# Surrogate-model predictions for real and hypothetical materials (not simulated directly)

Calculations on Au3Ti10N9 (gold titanium nitride) (P-3m1, No. 164) with ML-DFT (r2SCAN) yield a predicted energy gap of 0.00 eV.

With ML-DFT (r2SCAN), we obtain for Na5CoO2Te (P4/mmm) a predicted energy gap of 1.12 eV.

Calculations on substitutional I on the Te site in HgSrTeS (R3m, No. 160) with ML-hybrid DFT (HSE06) (remark: further charges may be stable) yield a charge-state transition level (0/+1) referenced to the VBM of 1.12 eV.

With ML-DFT (r2SCAN), we obtain for the (001) face of CaLuF5 (calcium lutetium fluoride) (C2/c, No. 15) a surface energy γ of 0.59 J/m^2.

With ML-r²SCAN+rVV10 with HSE06 band edges, we obtain for cubic KBr(100) grown on hexagonal ZnO(10-10) a valence band lineup (film measured from the substrate) of -0.89 eV.

With ML-DFT (r2SCAN), we obtain for the La-Mg-Bi compound LaMg2Bi (P4/mmm, No. 123) a bulk elastic modulus of 45.4 GPa.

Calculations on substitutional As on the Si site in kesterite Ag2ZnSiSe4 with ML-hybrid DFT (HSE06) (remark: further charges may be stable) yield a charge-state transition level (0/+1) referenced to the VBM of 1.15 eV.

With ML-hybrid DFT (HSE06), we obtain for Zr2PON (Pnnm) a predicted energy gap of 0.31 eV.

With ML-r²SCAN+rVV10, we obtain for the calcium hexaboride-structured LaB6(111)/Pd(111) interface (remark: this method failed a lab check) a separation work of 3.05 J/m^2.

Calculations on BiSiNbO6 (Pmmm) with ML-DFT (r2SCAN) yield an isotopically pure average lattice thermal conductivity at 300 K (r2SCAN, BTE) of 3.8 W/(m·K).

Calculations on SrMgSnF6 (strontium magnesium tin fluoride) (P312, No. 149) with ML-DFT (r2SCAN) yield a shear modulus μ of 18.9 GPa.

Calculations on BiCdIn2O6 (bismuth cadmium indium oxide) (R3, No. 146) with ML-DFT (r2SCAN) yield a formation energy per atom of -1.45 eV per atom.

Calculations on LaZn on 4H-SiC(0001) with ML-r²SCAN with HSE06 band edges (remark: this method failed a lab check) yield a Schottky barrier to the conduction band of 1.23 eV.

With ML-r²SCAN+rVV10, we obtain for the antifluorite-structured Na2O(110)/CuPd(110) interface (remark: this method failed a lab check) a separation work of 1.23 J/m^2.

With ML-hybrid DFT (HSE06), we obtain for Sr4AgInN2 (Amm2) a predicted energy gap of 0.00 eV.

Calculations on substitutional F on the O site in ScAlO3 (scandium aluminum oxide) (Pnma, No. 62) (in the growth that favours it most) with ML-r²SCAN with HSE06 band edges (remark: further charges may be stable) yield a formation energy for EF in the middle of the band gap of -0.37 eV.

Calculations on a native O interstitial in Ca2PdO4 (calcium palladium oxide) (Pbam, No. 55) with ML-DD-RSH-CAM (remark: further charges may be stable) yield a charge-state transition level (-1/0) referenced to the VBM of 2.46 eV.

Calculations on amorphous Si37Sn10Se53 with ML-r²SCAN+rVV10 (remark: a learned potential made the glass) yield an elastic modulus of 24.6 GPa.

With an ML model of a learned potential, we obtain for amorphous Si84Ta16 oxide a specific mass of 2.97 g/cc.

With ML-r²SCAN+rVV10, we obtain for Ca3GeS4 (Pmn21) an average electron effective mass of 0.46 mₑ.

Calculations on a neutral vacancy on the Si sublattice in GaSi6P (R3m, No. 160) (Si-rich) with ML-r²SCAN+rVV10 yield a formation energy of 3.13 eV.

With ML-DFT (r2SCAN), we obtain for Ca8AlIn3Ag9Ge16Pd3 (P-4m2, No. 115) a Drude plasma energy ħΩ_p of 4.10 eV.

With ML-DFT (r2SCAN), we obtain for YCa2Cr3O8 (yttrium calcium chromium oxide) (R-3m, No. 166) an average electron effective mass of 2.21 mₑ.

With ML-DFT-PBEsol, we obtain for the Pt-Rh-Ga compound PtRhGa2 (Cmcm, No. 63) a ρ(300 K) of 16.0 uOhm cm.